Surrogate-model predictions

{"compound": "zinc-blende GaAs", "system": "first-neighbour pair formed by F occupying one As site and one Cr atom in an interstitial position", "method": "estimated HSE06", "remark": "shallow levels aren't counted", "0/-1 level, VBM-referenced [eV]": 1.22}
{"compound": "cubic Sc2O3", "space_group": "Ia-3", "system": "P_Sc-Zn_Sc complex", "method": "ML-HSE06", "fixed-charge binding energy (q = +2) [eV]": 0.76}
{"compound": "θ-Al2O3", "system": "Mg on Al's site next to P on O's site", "method": "ML-HSE06", "remark": "shallow levels aren't counted", "transition level for +4/+3 relative to the VBM [eV]": 0.64}
{"compound": "rutile GeO2", "system": "complex of Na on the Ge site and a Co interstitial", "method": "ML-estimated HSE06", "remark": "shallow levels aren't counted", "+2/+1 transition level relative to the CBM (downward) [eV]": 3.51}
{"compound": "4H-SiC", "system": "In_C-P_Si pair", "method": "ML-estimated HSE06", "stabilization energy of the pair in In_C(-1) + P_Si(+1) → In_C–P_Si(0) [eV]": 1.29}
{"compound": "α-quartz SiO2", "space_group": "P3221", "system": "gallium in place of one oxygen atom next to a N_O substitution", "method": "ML-predicted HSE06", "remark": "shallow levels aren't counted", "E(+4/+3) − E_VBM [eV]": 0.06}
{"compound": "zinc-blende InP", "space_group": "F-43m", "system": "P on In's site next to Sr on In's site", "method": "ML-HSE06", "binding energy for P_In(0) + Sr_In(-1) → P_In–Sr_In(-1) [eV]": 0.43}
{"compound": "wurtzite GaN", "system": "first-neighbour pair formed by the F_i defect and Si substituting for N", "method": "ML-predicted HSE06", "binding energy (positive if they attract) (Si_N(0) + F_i(-1) → Si_N–F_i(-1)) [eV]": 0.77}
{"compound": "Ge", "system": "Ti on interstitial sites, q = 0, diamond-cubic", "method": "estimated r2SCAN", "hopping barrier for long-range diffusion [eV]": 1.2}
{"compound": "wurtzite AlN", "space_group": "P63mc", "system": "nearest-neighbor pair of substitutional Zr on the Al sublattice and a Te atom occupying a N site", "method": "ML-predicted HSE06", "remark": "shallow levels aren't counted", "ε(+3/+2) referenced to the valence band edge [eV]": 0.26}
{"compound": "ceria (CeO2)", "system": "nearest-neighbor pair of Ta in place of one Ce atom and a Be atom occupying a Ce site", "method": "ML-predicted HSE06", "binding energy of the complex formed via Be_Ce(+1) + Ta_Ce(+1) → Be_Ce–Ta_Ce(+2) [eV]": 0.52}
{"compound": "diamond cubic Si", "space_group": "Fd-3m", "system": "Br_Si-Co_Si complex", "method": "ML-estimated HSE06", "remark": "shallow levels aren't counted", "depth of the +1/0 level below the CBM [eV]": 0.3}
{"compound": "cubic BN", "system": "single F atom replacing N adjacent to the Ca-on-B substitution", "method": "surrogate HSE06", "fixed-charge binding energy (q = 0) [eV]": 3}
{"compound": "wurtzite BeO", "space_group": "P63mc", "system": "Cu atom occupying a Be site next to Si on the O site", "method": "ML-HSE06", "binding energy with pair and constituents neutral [eV]": 2.55}
{"compound": "Hf0.5Zr0.5O2 in hafnia's polar orthorhombic form, with Hf and Zr in alternate (001) planes", "system": "Zn on Zr's site next to interstitial N", "method": "surrogate HSE06", "binding energy (positive if they attract) (Zn_Zr(-1) + N_i(+2) → Zn_Zr–N_i(+1)) [eV]": 2.23}
{"compound": "bixbyite In2O3", "space_group": "Ia-3", "system": "Ag_In-Mg_In pair", "method": "estimated HSE06", "binding energy (positive if they attract) (between neutral defects) [eV]": 0.95}
{"compound": "zinc-blende ZnTe", "system": "nearest-neighbor pair of Si on the Zn site and Nb in place of one Zn atom", "method": "ML-HSE06", "remark": "shallow levels aren't counted", "thermodynamic +3/+2 level above the valence band [eV]": 0.68}
{"compound": "zinc-blende GaP", "system": "Si at a Ga site paired with a Ni_i interstitial", "method": "ML-HSE06", "energy released by the reaction Si_Ga(+1) + Ni_i(+1) → Si_Ga–Ni_i(+2) [eV]": -0.42}
{"compound": "MgO", "system": "-1 state of Fe(Mg) diffusing via V(Mg), rock-salt", "method": "estimated r2SCAN", "migration barrier [eV]": 2.25}
{"compound": "zinc-blende ZnS", "system": "C_S-C_S complex", "method": "ML-HSE06", "Fermi-level-dependent binding energy at mid-gap [eV]": 0.7}
{"compound": "ZrO2", "space_group": "P21/c", "system": "rhenium migration by the interstitial mechanism, monoclinic, charge +3", "method": "ML-estimated r2SCAN", "migration barrier [eV]": 2.92}
{"compound": "crystalline InGaZnO4, with Ga and Zn ordered in rows", "system": "Mn-on-In substitution paired with one Si atom in place of a host Ga atom at nearest-neighbour distance", "method": "ML-predicted HSE06", "pair binding energy for a Fermi level at mid-gap [eV]": 0.05}
{"compound": "β-Ga2O3", "system": "Mo replacing a Ga atom paired with Si in place of one O atom", "method": "surrogate HSE06", "binding energy (positive if they attract) (Fermi level at the conduction band's bottom) [eV]": 0.95}
{"compound": "Ir", "space_group": "Fm-3m", "system": "substitutional Nb on the Ir sublattice diffusing with a Ir vacancy, fcc", "method": "ML-estimated r2SCAN", "migration barrier [eV]": 2.46}